Surrogate-model predictions

compound; case; functional; result
θ-Al2O3; F occupying one O site in the first coordination shell of In occupying one Al site; estimated HSE06; charge-neutral pair binding energy 0.87 eV
monoclinic HfO2; nearest-neighbour configuration of Sc at a site normally held by Hf and substitutional Ta on the Hf site; estimated HSE06; binding energy for Sc_Hf(0) + Ta_Hf(+1) → Sc_Hf–Ta_Hf(+1) 0.07 eV
α-gallium(III) nitride; complex formed by the vanadium interstitial and the copper interstitial; ML-HSE06; binding energy for Cu(i)[+] + vanadium(i)[0] + e⁻ ⇌ (Cu(i)-vanadium(i))[0] (isolated defects minus complex) 1.36 eV